compound	space group	functional	average interband ε₂ between 800 and 2500 nm
Ni2HfSrTe2	P-3m1	ML-r2SCAN	9.4
AuHf5As3	P63/mcm	ML-r2SCAN	41.4